Calculated results with some random noise added

According to approximate DFT-HSE06, Cl on O's site next to Zn on Ga's site in beta-Ga2O3 (space group C2/m) has a (2+/+) charge transition level above the VBM of 0.64 eV.
According to approximate DFT-HSE06, a defect pair of C replacing O and N replacing O in ordered Hf<sub>0.5</sub>Zr<sub>0.5</sub>O<sub>2</sub> (space group Pc) (compositionally ordered alloy) (remark: a level of C_O–N_O may be missing) has a (-/3-) charge transition level above the VBM of 3.77 eV.
At the approximate DFT-HSE06 level, a defect pair of F replacing O and Lu replacing Hf in monoclinic hafnia (space group P2<sub>1</sub>/c) shows a binding energy for Fermi level in the middle of the gap (isolated defects minus complex) of 0.5 eV.
At the approximate DFT-HSE06 level, Si on Al's site next to Si on Al's site in wurtzite AlN (space group P63mc) shows a binding energy for Si<sub>Al</sub><sup>+</sup> + Si<sub>Al</sub><sup>+</sup> → (Si<sub>Al</sub>–Si<sub>Al</sub>)<sup>2+</sup> (isolated defects minus complex) of -0.33 eV.
According to approximate DFT-HSE06, As on N's site next to S on N's site in wurtzite GaN (space group P63mc) has a binding energy for Fermi level in the middle of the gap (isolated defects minus complex) of -0.59 eV.
At the approximate DFT-r2SCAN level, Br hopping between interstitial positions in zinc-blende gallium phosphide (q=+1) shows a migration barrier for 3D percolation of 0.92 eV.
According to approximate DFT-HSE06, a defect pair of Ge replacing Si and N replacing O in quartz (silica) (space group P3<sub>2</sub>21) has a binding energy for neutral defects (isolated defects minus complex) of 0.03 eV.